* BaSbSe₂S (space group No. 14): ML-r²SCAN shear modulus 16.3 GPa
* Nb₂Se₃/Si(110) Schottky junction, with segregated Bi: ML-r2SCAN with HSE06 band edges (remark: this method failed a lab check) n-SBH 0.32 eV